Estimates, from a fitted model

# ML-estimated band gap [eV]; ML-estimated static dielectric constant; ML-estimated mean atomic volume [Å³]; ML-estimated melting point [K]
B0.6Al0.4N is 5.97 8.8 8.2 1864
YH2ClO5 is 6.54 7.3 11.6 757
CsRb(PS4)2 is 3.01 7.0 28 729
Sr2Pr3Si2Cl3O9 is 5.83 11.2 16.1 1761
orthorhombic SnPtSe3 [Pnma] is 1.20 15.3 24 1097
In2Tb3Se7I is 1.67 17.1 27 1451
KEuSe2 is 1.49 10.0 30 1435
Cs3.98Rb0.02HgSe4HO0.5 is 1.78 8.8 35 737
hexagonal CsPbCClO3 [P-6m2] is 4.01 15.3 21 886
Zr0.99Ti0.01ClN is 2.73 15.6 17.5 1594
KCa4B2.7La0.3O9 is 5.78 10.2 13.1 1765
Tl3Sb0.25Bi0.75S3 is 1.55 42.0 27 700
I7InNb3Te is 0.63 10.2 32 1015
Ga2Te2.9Se0.1 is 1.11 13.6 31 1061
Cs0.16K3.84InSbCl12 is 3.35 6.5 29 686
Pb0.94Zn0.1O0.9Te0.06 is 2.04 28.9 20 1037
Cs3LaSnBi2S8 is 1.79 23.0 31 1172
As2Te2.3Mo0.7O11 is 3.18 17.6 14.0 940
Y8CdS13 is 2.63 14.7 23 1778
Si0.81Ge0.19 is 1.01 12.1 20 1488
BaLu2PdO5 is 2.44 21.1 13.5 2205
KGeBr3 is 2.93 11.2 33 538
Sb0.16Al0.32Ga0.68P0.84 is 1.88 11.6 22 1510
Na2ZnSi2S6 is 3.72 7.7 22 990